Estimates for ideal, clean interfaces

At the estimated r2SCAN+rVV10 level, Fm-3m Ir2P(110) on P-3m1 MgBr2(0001) (remark: this method failed a lab check: work of separation) shows an interface separation energy of 0.28 J m-2.
At the estimated r2SCAN+rVV10 level, LaRh₂ (111) covered by Cu (111) shows an interface separation energy of 2.6 J m-2.
At the estimated r2SCAN+rVV10 level, Ca₂Sn (001) covered by YRh₂ (100) (remark: this method failed a lab check: work of separation) shows an interface separation energy of 2.11 J m-2.
At the estimated r2SCAN+rVV10 level, R-3m Bi(01-12) on Pm-3m Cu3Au(100) shows an interface separation energy of 2 J m-2.
According to estimated r2SCAN+rVV10, P213 PdGa(110) on Pm-3m TlBr(110) (remark: this method failed a lab check: work of separation) has an interface separation energy of 0.86 J m-2.
According to estimated r2SCAN+rVV10, P4/mmm TaRu(111) on Pm-3m ScPd3(110) has an interface separation energy of 4.71 J m-2.
According to estimated r2SCAN+rVV10, Sb₂Te (0001) covered by FeCo (110) has an interface separation energy of 1.7 J m-2.
According to estimated r2SCAN+rVV10, a film of Pt (001) on Ta-terminated ε-TaN-type TaN (0001) (remark: this method has passed no lab check, and failed one on pairs that react) has a work of interfacial separation per unit area of 6.44 J m-2.
At the estimated r2SCAN+rVV10 level, a film of Be (0001) on Al-terminated LiAlO₂ (101) (remark: this method failed a lab check: a work of adhesion's change between two substrates) shows a work of interfacial separation per unit area of 1.12 J m-2.
According to estimated r2SCAN+rVV10, HfH₂ (112) covered by LaCu₂ (101̄1) has an interface separation energy of 1.95 J m-2.
At the estimated r2SCAN+rVV10 level, ZrTe₃ (101̄) covered by Ni₂B (110) shows an interface separation energy of 2.34 J m-2.
At the estimated r2SCAN+rVV10 level, MgCN₂ (112̄0) covered by Cu (111) (remark: this method failed a lab check: work of separation) shows an interface separation energy of 0.77 J m-2.
At the estimated r2SCAN+rVV10 level, NbRu (111) covered by FeCo (110) shows an interface separation energy of 4.41 J m-2.
According to estimated r2SCAN+rVV10, MgGeN₂ (010) covered by Mg (0001) (remark: this method failed a lab check: work of separation) has an interface separation energy of 1.48 J m-2.
At the estimated r2SCAN+rVV10 level, a film of Zr (0001) on W₂C (101) (remark: this method has passed no lab check, and failed one on pairs that react) shows a work of interfacial separation per unit area of 4.76 J m-2.
According to estimated r2SCAN+rVV10, hexagonal GaN (101̄0) covered by AgInO₂ (011̄2) has an interface separation energy of 1.39 J m-2.
According to estimated r2SCAN+rVV10, Th₂N₂Te (101) covered by MnSb (101̄1) (remark: this method failed a lab check: work of separation) has an interface separation energy of 1.56 J m-2.
At the estimated r2SCAN+rVV10 level, CdZnTe₂ (001) [zincblende (100)] covered by Ni₂In₃ (011̄1) (remark: this method failed a lab check: work of separation) shows an interface separation energy of 0.92 J m-2.
According to estimated r2SCAN+rVV10, NiMnSb (111) covered by Zr₃O (0001) has an interface separation energy of 3.36 J m-2.
According to estimated r2SCAN+rVV10, InGaP₂ (112) [zincblende (110)] covered by LaGaO₃ (100) has an interface separation energy of 1.52 J m-2.
According to estimated r2SCAN+rVV10, LaCuOSe (101) covered by CoSn₂ (101) (remark: this method failed a lab check: work of separation) has an interface separation energy of 0.69 J m-2.
According to estimated r2SCAN+rVV10, MoSi₂ (001) covered by ZrRu (100) has an interface separation energy of 5.52 J m-2.
According to estimated r2SCAN+rVV10, ZrB₂ (112̄0) covered by VN (100) has an interface separation energy of 2.88 J m-2.
According to estimated r2SCAN+rVV10, P63/mmc BN(0001) on Fm-3m SrSe(100) has an interface separation energy of 0.31 J m-2.